Approximate values from a learned model for known or invented materials

Calculations on tetragonal La$_2$AuCu$_3$ (#75) with ML-DFT (r2SCAN) yield a formation energy from the elements of -0.34 eV/atom.